Neither calculated nor measured, every value below is a machine-learned model's estimate of what the named method would find. Some random noise has been added.

The ML-HSE06 prediction for the binding energy of the added interstitial of interstitial H bound to a vacancy decorated with one Sb on adjacent substitutional sites in germanium (remark: all defects neutral) is 2.0 eV.
Property: binding energy (cost of moving the two defects far apart, all species neutral); system: the nearest-neighbour configuration of interstitial S and the Sc interstitial in SiGe, ordered as zinc blende (the real alloy is random); ML-HSE06 value: 1.46 eV.
Checked the ML-HSE06 complex binding energy (sum of the two neutral formation energies minus that of the neutral pair) for substitutional Bi and Re on the Ge sublattice side by side in Ge (Fd-3m) and got 0.9 eV.
This section concerns F on the Ge sublattice paired with substitutional Bi on the Si site at nearest-neighbour distance in SiGe (F-43m), whose pair binding strength (energy by which the neutral pair lies below its separate neutral constituents) in ML-HSE06 is 1.63 eV.
According to ML-HSE06, the complex binding energy (sum of the two neutral formation energies minus that of the neutral pair) for the nearest-neighbour pair of one B atom in place of a host Ge atom and one Co atom in an interstitial position in Ge equals 0.9 eV.
The ML-HSE06 functional places the vacancy-dopant cluster binding energy (amount by which the neutral cluster lies below all its isolated neutral parts) for a single S2N2V defect in silicon at 10.7 eV.
The binding energy (cost of moving the two defects far apart, all species neutral) that ML-HSE06 assigns to the nearest-neighbour pair of Be occupying one Si site and Cr substituting for Si in Si is 0.8 eV.
Question: For an extra O atom between lattice sites added to the SV cluster in Ge (Fd-3m) (remark: all defects neutral), what is the interstitial trapping energy in ML-HSE06? Answer: 1.7 eV.
The ML-HSE06 number for the incremental interstitial binding energy of the dopant-decorated vacancy Sn3V in Si with one Cu atom in an interstitial position attached (remark: all defects neutral) is about 1.89 eV.
The ML-HSE06 data give the trapping energy (energy released when the neutral cluster binds one more neutral interstitial) for a dopant-vacancy complex of composition P2V in Ge (Fd-3m) after capturing an interstitial Mo atom as about 3.17 eV.
Method: ML-HSE06; property: neutral binding energy (referenced to the two isolated neutral defects, positive if pairing is favoured); structure: one vanadium atom in an interstitial position with the Sr_Si substitutional defect as its nearest neighbour in silicon; value: 2.5 eV.
The ML-HSE06 data give the incremental interstitial binding energy for the F_i defect bound to a monovacancy with four Te substituted in its first shell in silicon (remark: all defects neutral) as 1.23 eV.
What does ML-HSE06 give for the binding energy (neutral pair relative to its separate neutral parts, positive if bound) of Sn occupying one Ge site and B at an interstitial site in adjacent positions in the SiGe, ordered as zinc blende (the real alloy is random) lattice? 0.6 eV.
Density functional theory with ML-HSE06 puts the binding energy (drop in energy from two distant neutral defects to one neutral pair) for interstitial Al in the first coordination shell of Cr on the Ge sublattice in germanium at 2.4 eV.
The table lists the ML-HSE06 pairwise binding energy for an interstitial Zr atom as a nearest neighbour of one O atom in place of a host Ge atom in SiGe, ordered as zinc blende (the real alloy is random) (remark: all defects neutral) as about 2.4 eV.
